Estimates, from a fitted model

Columns: ML-estimated electrical resistivity [μΩ-cm]; ML-estimated fusion temperature [K]; ML-estimated Debye θ [K]
Ba2Mg5Al6Ge8: 80 1200 317
Al0.99Ga0.01NaSi: 1900 1000 376
K0.03Cs0.97 (Im-3m): 25 300 41.1
Cr2BN (No. 194): 60 2000 791
LaNdAsO: 120 2100 265
CeAgB3: 49 2000 453
LuV2Sn: 120 1800 260
Te2Rh0.291Ir0.679: 130 1500 227
V2SiC (No. 194): 33 2200 669
ONi2.37Co0.63: 45 1400 359
Nb2S: 120 2000 368
Sr3Ca4Sn13 (No. 223): 72 1000 203
TbHf2C: 57 2300 274
LiMg2Pt (Cmcm): 11 1300 270
La4B8As9Rh18: 100 1700 334
LaCrPO: 1400 1800 307
MgRh3C: 54 1500 342
CuGePd: 29 1000 277
KMg9Rh2: 33 970 321
Ga8V11 (Pnma): 80 1500 449
Pr0.2Ce2.8InO0.87: 74 1600 213
Co3Fe0.25Sr0.75N: 130 1400 351
Gd2Mn: 210 1100 182
NbGa2: 65 1600 390
NbSiP: 120 2000 590
Cr2NiTe4: 470 1100 205
Si12Ir: 62 1300 526
Cs0.3Cu0.7Ni2Se2: 120 1100 204
Nb0.561Ta0.366Co0.18Fe1.893: 90 1700 419
ZrSiNi: 190 2000 512
ScCr2Si2: 110 1900 560
Co0.1Ru0.9: 15 2200 515